Learned estimates of DFT results (not calculations)

Lu₂YLiSi₂O₉ (Pm, no. 6); ML-r2SCAN meta-GGA; CBM effective mass: 0.5 mₑ
Gd$_{6}$U$_{3}$Bi$_{4}$S$_{21}$ (P4/mmm, No. 123); ML-r2SCAN meta-GGA; CBM effective mass: 5 mₑ
KNa2LiBr4 (Cmcm); ML-r²SCAN+rVV10; CBM effective mass: 0.4 mₑ
Sr$_{24}$NbV$_{15}$O$_{64}$ (R3m, No. 160); ML-r2SCAN meta-GGA; CBM effective mass: 15 mₑ
CsNaAgVTe4 (C2/c); ML-r²SCAN, without spin-orbit coupling, over all directions; CBM effective mass: 3 mₑ
C14H20N2S2 (P-1); ML-r²SCAN+rVV10; CBM effective mass: 4 mₑ
Sr$_{2}$AgInO$_{3}$S (P4/nmm, No. 129); ML-r2SCAN meta-GGA; CBM effective mass: 0.3 mₑ
CdIn$_{2}$O$_{4}$ (P4$_{1}$22, No. 91); ML-r2SCAN meta-GGA; CBM effective mass: 0.18 mₑ
Bi$_{8}$Te$_{7}$SeI$_{7}$Br (P$\bar{1}$, No. 2); ML-r²SCAN+rVV10; CBM effective mass: 0.3 mₑ
Na3Ac2BiSe6 (C2/m); ML-r²SCAN+rVV10; CBM effective mass: 0.7 mₑ
Ga$_{7}$SbSi$_{8}$O$_{28}$ (P1, No. 1); ML-r2SCAN meta-GGA; CBM effective mass: 1.1 mₑ
BaEr$_{2}$S$_{4}$ (Pnma, No. 62); ML-HSE06 with spin-orbit coupling where it matters, over all directions; CBM effective mass: 0.5 mₑ
CaSc$_{2}$O$_{4}$ (Pmmn, No. 59); ML-r²SCAN+U; CBM effective mass: 0.9 mₑ
C2H8ClNS (P21/c); ML-r²SCAN+rVV10; CBM effective mass: 2.0 mₑ
CaTaAsO$_{6}$ (Pna2$_{1}$, No. 33); ML-r2SCAN meta-GGA; CBM effective mass: 0.9 mₑ
Ga$_{4}$SnSe$_{8}$ (R3m, No. 160); ML-r²SCAN+rVV10; CBM effective mass: 0.13 mₑ